Machine-learning estimates, not calculations

α-quartz SiO2, S in place of one O atom beside Fe on the Si site | surrogate HSE06 (remark: shallow levels aren't counted) | location of ε(+2/+1) above the valence band edge 0.92 eV